an ML model of a dielectric-dependent hybrid with spin–orbit coupling gives CaZrO3/BiAl0.25Sc0.75O3, coherently strained to (001)-oriented AcScS3 (remark: this method failed a lab check) a conduction band lineup (BiAl0.25Sc0.75O3 measured from CaZrO3) of -1.41 eV.

ML-r2SCAN+rVV10 gives Mn3LiSi3S8 (No. 4) (remark: without LO-TO splitting) a highest Γ-point phonon frequency of 569 cm-1.

ML-DFT-HSE06 predicts that Cu2YNaO4 (No. 123) has a predicted energy gap of 2.27 eV.

ML-r2SCAN+D3 predicts that a-S-Ge-Si-Se (36 at.% Ge, 13 at.% Si and 6 at.% Se, balance S) (remark: a learned potential made the glass) has a formation energy E_f of -0.28 eV/atom.